{"compound": "amorphous Ta-Hf-O (cation ratio Ta:Hf = 61:39)", "method": "ML-r2SCAN with HSE06's shift", "remark": "a learned potential made the glass; this method failed a lab check", "predicted optical gap E_opt from Tauc extrapolation [eV]": 4.77}
{"compound": "amorphous Si₂₄.₆Mg₁₉.₃O₃₁.₄N₂₄.₇", "method": "ML-r2SCAN with HSE06's shift", "remark": "a learned potential made the glass; this method failed a lab check", "predicted optical gap E_opt from Tauc extrapolation [eV]": 4.87}
{"compound": "amorphous Si-Zr-Sc-O (cation ratio Si:Zr:Sc = 49:30:21)", "method": "ML-r2SCAN with HSE06's shift", "remark": "a learned potential made the glass; this method failed a lab check", "predicted optical gap E_opt from Tauc extrapolation [eV]": 5.69}
{"compound": "amorphous Zr-Al-W-O (cation ratio Zr:Al:W = 37:35:28)", "method": "ML-r2SCAN with HSE06's shift", "remark": "a learned potential made the glass; this method failed a lab check", "predicted optical gap E_opt from Tauc extrapolation [eV]": 4.30}
{"compound": "amorphous germanium-antimony-tellurium-selenium (29 at.% Ge, 48 at.% Sb, 13 at.% Te and 10 at.% Se)", "method": "ML-r2SCAN with HSE06's shift", "remark": "a learned potential made the glass; this method failed a lab check", "predicted optical gap E_opt from Tauc extrapolation [eV]": 0.27}
{"compound": "amorphous In26Sn3Te71", "method": "ML-r2SCAN with HSE06's shift", "remark": "a learned potential made the glass; this method failed a lab check", "predicted optical gap E_opt from Tauc extrapolation [eV]": 0.73}
{"compound": "amorphous La-Si-Pb-O (cation ratio La:Si:Pb = 64:19:17)", "method": "ML-r2SCAN with HSE06's shift", "remark": "a learned potential made the glass; this method failed a lab check", "predicted optical gap E_opt from Tauc extrapolation [eV]": 3.69}
{"compound": "amorphous gallium-silicon-tellurium (17 at.% Ga, 53 at.% Si and 30 at.% Te)", "method": "ML-r2SCAN with HSE06's shift", "remark": "a learned potential made the glass; this method failed a lab check", "predicted optical gap E_opt from Tauc extrapolation [eV]": 0.89}
{"compound": "amorphous Y-Si-Hf-O (cation ratio Y:Si:Hf = 69:24:7)", "method": "ML-r2SCAN with HSE06's shift", "remark": "a learned potential made the glass; this method failed a lab check", "predicted optical gap E_opt from Tauc extrapolation [eV]": 5.74}
{"compound": "amorphous niobium-arsenic-tellurium-sulfur (26 at.% Nb, 9 at.% As, 18 at.% Te and 47 at.% S)", "method": "ML-r2SCAN with HSE06's shift", "remark": "a learned potential made the glass; this method failed a lab check", "predicted optical gap E_opt from Tauc extrapolation [eV]": 1.41}
{"compound": "amorphous Al-Hf-Ca-O (cation ratio Al:Hf:Ca = 62:34:4)", "method": "ML-r2SCAN with HSE06's shift", "remark": "a learned potential made the glass; this method failed a lab check", "predicted optical gap E_opt from Tauc extrapolation [eV]": 5.84}
{"compound": "amorphous Ta11Se68Te21", "method": "ML-r2SCAN with HSE06's shift", "remark": "a learned potential made the glass; this method failed a lab check", "predicted optical gap E_opt from Tauc extrapolation [eV]": 1.07}
{"compound": "amorphous bismuth-antimony-selenium (70 at.% Bi, 6 at.% Sb and 24 at.% Se)", "method": "ML-r2SCAN with HSE06's shift", "remark": "a learned potential made the glass; this method failed a lab check", "predicted optical gap E_opt from Tauc extrapolation [eV]": 0.70}
{"compound": "amorphous Ni85Zr15 oxide", "method": "ML-r2SCAN with HSE06's shift", "remark": "a learned potential made the glass; this method failed a lab check", "predicted optical gap E_opt from Tauc extrapolation [eV]": 4.19}
{"compound": "amorphous Ge54As13Te33", "method": "ML-r2SCAN with HSE06's shift", "remark": "a learned potential made the glass; this method failed a lab check", "predicted optical gap E_opt from Tauc extrapolation [eV]": 0.34}
{"compound": "amorphous Si₃₃.₄Al₆.₄O₂₈.₃N₃₁.₉", "method": "ML-r2SCAN with HSE06's shift", "remark": "a learned potential made the glass; this method failed a lab check", "predicted optical gap E_opt from Tauc extrapolation [eV]": 5.15}
{"compound": "amorphous La-Si-O (cation ratio La:Si = 67:33)", "method": "ML-r2SCAN with HSE06's shift", "remark": "a learned potential made the glass; this method failed a lab check", "predicted optical gap E_opt from Tauc extrapolation [eV]": 5.71}
{"compound": "amorphous Al-doped ZrO₂ (4 cation % Al)", "method": "ML-r2SCAN with HSE06's shift", "remark": "a learned potential made the glass; this method failed a lab check", "predicted optical gap E_opt from Tauc extrapolation [eV]": 5.07}
{"compound": "amorphous B₂₄.₂Si₁₄.₂O₅₅.₄N₆.₂", "method": "ML-r2SCAN with HSE06's shift", "remark": "a learned potential made the glass; this method failed a lab check", "predicted optical gap E_opt from Tauc extrapolation [eV]": 6.17}
{"compound": "amorphous La-Ti-Si-Zr-O (cation ratio La:Ti:Si:Zr = 29:29:25:17)", "method": "ML-r2SCAN with HSE06's shift", "remark": "a learned potential made the glass; this method failed a lab check", "predicted optical gap E_opt from Tauc extrapolation [eV]": 4.56}
{"compound": "amorphous Si-Ta-O (cation ratio Si:Ta = 66:34)", "method": "ML-r2SCAN with HSE06's shift", "remark": "a learned potential made the glass; this method failed a lab check", "predicted optical gap E_opt from Tauc extrapolation [eV]": 5.29}
{"compound": "amorphous Sr-doped HfO₂ (12 cation % Sr)", "method": "ML-r2SCAN with HSE06's shift", "remark": "a learned potential made the glass; this method failed a lab check", "predicted optical gap E_opt from Tauc extrapolation [eV]": 5.52}
{"compound": "amorphous Bi75Al15Ta10 oxide", "method": "ML-r2SCAN with HSE06's shift", "remark": "a learned potential made the glass; this method failed a lab check", "predicted optical gap E_opt from Tauc extrapolation [eV]": 3.34}
{"compound": "amorphous Zr56Si20Ti18Hf6 oxide", "method": "ML-r2SCAN with HSE06's shift", "remark": "a learned potential made the glass; this method failed a lab check", "predicted optical gap E_opt from Tauc extrapolation [eV]": 4.50}